Estimated by a model fitted to DFT

According to ML-predicted hybrid DFT (HSE06), a Si dopant on a Be site complexed with a Sr dopant on a Be site in α-BeO has a pairing energy (isolated defects minus complex) for neutral pair from neutral constituents of 0.58 eV.
At the ML-estimated hybrid DFT (HSE06) level, a F dopant on an O site complexed with Ni in an interstitial position in HfO$_2$ in Pca2$_1$ shows a pairing energy (isolated defects minus complex) for $\mathrm{F_{O}}^{-}$ + $\mathrm{Ni_{i}}^{2-}$ → ($\mathrm{F_{O}}$–$\mathrm{Ni_{i}}$)$^{3-}$ of 0.97 eV.
According to ML-estimated hybrid DFT (HSE06), an O dopant on a F site complexed with a Ca vacancy in cubic CaF$_2$ has a pairing energy (isolated defects minus complex) for $\mathrm{O_{F}}^{0}$ + $\mathrm{V_{Ca}}^{2-}$ → ($\mathrm{O_{F}}$–$\mathrm{V_{Ca}}$)$^{2-}$ of 0.32 eV.
According to ML-estimated hybrid DFT (HSE06), Ag on Zr's site next to As on Zr's site in HfZrO4 in Pc (an ordered alloy) has a pairing energy (isolated defects minus complex) for $\mathrm{Ag_{Zr}}^{+}$ + $\mathrm{As_{Zr}}^{+}$ → ($\mathrm{Ag_{Zr}}$–$\mathrm{As_{Zr}}$)$^{2+}$ of 0.4 eV.
According to ML-predicted hybrid DFT (HSE06), substitutional O complexed with H in an interstitial position in c-Si has a pairing energy (isolated defects minus complex) for neutral pair from neutral constituents of 2.25 eV.
According to estimated hybrid DFT (HSE06), a Zr dopant on a Ga site complexed with Cu in an interstitial position in wurtzite GaN in P6$_3$mc has a pairing energy (isolated defects minus complex) for $\mathrm{Zr_{Ga}}^{+}$ + $\mathrm{Cu_{i}}^{-}$ → ($\mathrm{Zr_{Ga}}$–$\mathrm{Cu_{i}}$)$^{0}$ of 1.1 eV.
According to ML-hybrid DFT (HSE06), F on O's site next to Ta on Zr's site in ZrSiO4 in I41/amd has a pairing energy (isolated defects minus complex) for $\mathrm{F_{O}}^{-}$ + $\mathrm{Ta_{Zr}}^{+}$ → ($\mathrm{F_{O}}$–$\mathrm{Ta_{Zr}}$)$^{0}$ of 0.98 eV.
At the surrogate hybrid DFT (HSE06) level, C in an interstitial position complexed with K in an interstitial position in alpha-quartz SiO$_2$ in P3$_2$21 shows a pairing energy (isolated defects minus complex) for neutral pair from neutral constituents of 3.98 eV.
At the surrogate hybrid DFT (HSE06) level, N on C's site next to interstitial F in C in Fd-3m shows a pairing energy (isolated defects minus complex) for $\mathrm{N_{C}}^{+}$ + $\mathrm{F_{i}}^{-}$ → ($\mathrm{N_{C}}$–$\mathrm{F_{i}}$)$^{0}$ of 2.24 eV.
According to estimated hybrid DFT (HSE06), F on O's site next to interstitial vanadium (V, which isn't a vacancy) in alpha-quartz GeO2 in P3121 has a pairing energy (isolated defects minus complex) for Fermi level at the host's own trapped hole's level of -1.07 eV.
According to ML-hybrid DFT (HSE06), Se on O's site next to W on Zr's site in monoclinic ZrO2 in P21/c has a pairing energy (isolated defects minus complex) for $\mathrm{Se_{O}}^{0}$ + $\mathrm{W_{Zr}}^{2+}$ → ($\mathrm{Se_{O}}$–$\mathrm{W_{Zr}}$)$^{2+}$ of 0.5 eV.
At the ML-estimated hybrid DFT (HSE06) level, Y on Hf's site next to interstitial C in HfSiO4 in I41/amd shows a pairing energy (isolated defects minus complex) for $\mathrm{Y_{Hf}}^{-}$ + $\mathrm{C_{i}}^{0}$ → ($\mathrm{Y_{Hf}}$–$\mathrm{C_{i}}$)$^{-}$ of 0.32 eV.
According to ML-hybrid DFT (HSE06), an As dopant on a Si site complexed with a S dopant on a Ge site in zinc blende Si$_{0.5}$Ge$_{0.5}$ (compositionally ordered alloy) has a pairing energy (isolated defects minus complex) for neutral pair from neutral constituents of 1.19 eV.
At the ML-predicted hybrid DFT (HSE06) level, Mg on Zn's site next to interstitial H in zinc-blende ZnSe in F-43m shows a pairing energy (isolated defects minus complex) for $\mathrm{Mg_{Zn}}^{0}$ + $\mathrm{H_{i}}^{+}$ → ($\mathrm{Mg_{Zn}}$–$\mathrm{H_{i}}$)$^{+}$ of 0.17 eV.
According to ML-estimated hybrid DFT (HSE06), a C dopant on an O site complexed with a Ca dopant on an In site in bixbyite In$_2$O$_3$ in Ia$\bar{3}$ has a pairing energy (isolated defects minus complex) for $\mathrm{C_{O}}^{4+}$ + $\mathrm{Ca_{In}}^{-}$ → ($\mathrm{C_{O}}$–$\mathrm{Ca_{In}}$)$^{3+}$ of 1.85 eV.
At the ML-estimated hybrid DFT (HSE06) level, a Lu dopant on a Ga site complexed with Cu in an interstitial position in zinc blende GaAs shows a pairing energy (isolated defects minus complex) for $\mathrm{Lu_{Ga}}^{0}$ + $\mathrm{Cu_{i}}^{-}$ → ($\mathrm{Lu_{Ga}}$–$\mathrm{Cu_{i}}$)$^{-}$ of 0.24 eV.
According to surrogate hybrid DFT (HSE06), a Mg dopant on an Al site complexed with Li in an interstitial position in theta-Al$_2$O$_3$ has a pairing energy (isolated defects minus complex) for E$_F$ at midgap of 0.75 eV.
At the ML-hybrid DFT (HSE06) level, a C dopant on an O site complexed with a Lu dopant on a Ga site in monoclinic Ga$_2$O$_3$ shows a pairing energy (isolated defects minus complex) for neutral pair from neutral constituents of -0.68 eV.
According to surrogate hybrid DFT (HSE06), a Si dopant on an O site complexed with H in an interstitial position in rutile (TiO$_2$) has a pairing energy (isolated defects minus complex) for $\mathrm{Si_{O}}^{2+}$ + $\mathrm{H_{i}}^{+}$ → ($\mathrm{Si_{O}}$–$\mathrm{H_{i}}$)$^{3+}$ of 0.5 eV.
At the ML-predicted hybrid DFT (HSE06) level, Be on Si's site next to vanadium (V, which isn't a vacancy) on Si's site in 4H-SiC in P63mc shows a pairing energy (isolated defects minus complex) for $\mathrm{Be_{Si}}^{2-}$ + $\mathrm{vanadium_{Si}}^{-}$ → ($\mathrm{Be_{Si}}$–$\mathrm{vanadium_{Si}}$)$^{3-}$ of -0.84 eV.
At the ML-predicted hybrid DFT (HSE06) level, La on Ga's site next to interstitial O in InGaZnO4 in P2/m (an ordered alloy) shows a pairing energy (isolated defects minus complex) for E$_F$ at the CBM of 0.72 eV.
According to ML-hybrid DFT (HSE06), As on N's site next to Si on B's site in BN in F-43m has a pairing energy (isolated defects minus complex) for $\mathrm{As_{N}}^{0}$ + $\mathrm{Si_{B}}^{-}$ → ($\mathrm{As_{N}}$–$\mathrm{Si_{B}}$)$^{-}$ of 1.15 eV.
At the surrogate hybrid DFT (HSE06) level, a Re dopant on a Sr site complexed with N in an interstitial position in antiferrodistortive SrTiO$_3$ shows a pairing energy (isolated defects minus complex) for E$_F$ at the CBM of 1 eV.
According to estimated hybrid DFT (HSE06), a C dopant on a Si site complexed with a Na dopant on a Si site in β-Si$_3$N$_4$ has a pairing energy (isolated defects minus complex) for $\mathrm{C_{Si}}^{0}$ + $\mathrm{Na_{Si}}^{0}$ → ($\mathrm{C_{Si}}$–$\mathrm{Na_{Si}}$)$^{0}$ of 1.95 eV.
At the estimated hybrid DFT (HSE06) level, B on Al's site next to interstitial Fe in wurtzite AlN in P63mc shows a pairing energy (isolated defects minus complex) for E$_F$ at the VBM of 0.5 eV.
According to ML-hybrid DFT (HSE06), an Ag dopant on a W site complexed with K in an interstitial position in 2H-WSe$_2$ has a pairing energy (isolated defects minus complex) for $\mathrm{Ag_{W}}^{-}$ + $\mathrm{K_{i}}^{+}$ → ($\mathrm{Ag_{W}}$–$\mathrm{K_{i}}$)$^{0}$ of 0.63 eV.
According to estimated hybrid DFT (HSE06), Li on Sn's site next to interstitial Fe in rutile SnO2 in P42/mnm has a pairing energy (isolated defects minus complex) for $\mathrm{Li_{Sn}}^{-}$ + $\mathrm{Fe_{i}}^{2+}$ → ($\mathrm{Li_{Sn}}$–$\mathrm{Fe_{i}}$)$^{+}$ of 4.19 eV.
According to ML-predicted hybrid DFT (HSE06), an Al dopant on a Zn site complexed with a S dopant on an O site in wurtzite ZnO has a pairing energy (isolated defects minus complex) for neutral pair from neutral constituents of -0.33 eV.